formula, space group, method, elastic constant C11 [GPa]
ErZr3ZnB, Fmmm, ML-r2SCAN, 166
Zr3TiIn4Ni4Pt4, C2/m, ML-r2SCAN, 233
AuPb2S, R-3m, ML-r2SCAN, 90
La2SnZn3Ge4, P-4m2, ML-r2SCAN, 94
Tl4V2S11, P-1, ML-r2SCAN+rVV10, 41
BaCu2Ga, R-3m, ML-r2SCAN, 136
CuBi4Pt2Se3S7, C2/m, ML-r2SCAN+rVV10 and r2SCAN, 85
Mg12ZnTl3, P4/mmm, ML-r2SCAN, 68
Ca4ErFePd10, I41/amd, ML-r2SCAN, 143
MnCo8Cu3Ge2, I4mm, ML-r2SCAN, 286
CrC3N, R-3, ML-r2SCAN, 238
Sr2Ir4RhP3, P-4m2, ML-r2SCAN, 252
Sr3CoB7, Cmcm, ML-r2SCAN, 210
Al2HfO5, Cmcm, ML-r2SCAN, 345
CoPd5Si4, P4/mmm, ML-r2SCAN, 238
Cu3Zn2In9, R3m, ML-r2SCAN, 90
Sc4AuCu2Al, R-3m, ML-r2SCAN, 161
Mg8Rh2In, C2/m, ML-r2SCAN, 94
La2C7Al, P-4m2, ML-r2SCAN, 334
YCuAgP2, P3m1, ML-r2SCAN, 158
NiSnBi3PtW8, P-3m1, ML-r2SCAN+rVV10, 242
Ba3BP2Ir6, P4/mmm, ML-r2SCAN, 238
chromium niobate, P2/c, ML-r2SCAN+U, 331
Ni2LaGa, P4/mmm, ML-r2SCAN, 142